Estimates for ideal, clean interfaces

Pnma Ir3Si4(100) on P63/mmc Zr(0001) | surrogate r2SCAN+rVV10 | interfacial work of separation 4.24 J m-2
CrB-type NiB (111) deposited on orthorhombic LaRh (001) | surrogate r2SCAN+rVV10 | interfacial work of separation 2.74 J m-2
hexagonal TaS2 (0001) deposited on cubic GaSb (100) | surrogate r2SCAN+rVV10 (remark: this method failed a lab check: work of separation) | interfacial work of separation 0.6 J m-2
Ni(001) on KMgF3(110) (cubic perovskite structure) | surrogate r2SCAN+rVV10 (remark: this method failed a lab check: a work of adhesion's change between two substrates) | interfacial work of separation 0.65 J m-2
monoclinic Pt6Si5 (001) deposited on tetragonal TiAl3 (101) | surrogate r2SCAN+rVV10 | interfacial work of separation 3.83 J m-2
hexagonal WB2 (0001) deposited on B2 NdHg (111) | surrogate r2SCAN+rVV10 | interfacial work of separation 3.32 J m-2
Cmcm BaCu4S3(010) on P42/mnm ZnF2(101) | surrogate r2SCAN+rVV10 | interfacial work of separation 0.61 J m-2
cubic YPt3 (110) deposited on cubic Mg3NF3 (100) | surrogate r2SCAN+rVV10 (remark: this method failed a lab check: work of separation) | interfacial work of separation 1.93 J m-2
tetragonal V8N (110) deposited on cubic LaMg2 (110) | surrogate r2SCAN+rVV10 | interfacial work of separation 2.77 J m-2
Pm-3m ThRh3(111) on I4/mcm Ta2Si(211) | surrogate r2SCAN+rVV10 | interfacial work of separation 4.29 J m-2
cubic ZrRu (100) deposited on orthorhombic BaZnF4 (010) | surrogate r2SCAN+rVV10 (remark: this method failed a lab check: work of separation) | interfacial work of separation 1.41 J m-2
R-3m HgIn(11-20) on P63/mmc Ti2InN(10-10) | surrogate r2SCAN+rVV10 | interfacial work of separation 1.4 J m-2
rhombohedral SnSb2Te4 (0001) deposited on orthorhombic K2Se3 (110) | surrogate r2SCAN+rVV10 | interfacial work of separation 0.25 J m-2
CsCl-type HoRh (100) deposited on rhombohedral Al2O3 (0001) | surrogate r2SCAN+rVV10 (remark: this method failed a lab check: work of separation) | interfacial work of separation 2.35 J m-2
I41md NbP(001) on Pmmn RuB2(001) | surrogate r2SCAN+rVV10 | interfacial work of separation 4.17 J m-2
Ir(111) on YSi(010) (CrB structure) | surrogate r2SCAN+rVV10 (remark: this method has passed no lab check, and failed one on pairs that react) | interfacial work of separation 3.5 J m-2